Estimates, from a fitted model

For each compound: ML-estimated characteristic Debye temperature [K]; ML-estimated volume per atom [Å^3]
CaGa3Ni2As3P2, 297, 18.02
Bi3Os, 139, 26.8
Sn0.3Pb0.7Bi4Te7, 153, 33.4
LaSi2As0.27Ge1.73, 333, 20.8
La0.41S0.59, 298, 24.9
C2CoTm, 461, 11.61
Li2BiO, 213, 16.22
Li2La4Bi5, 181, 30.8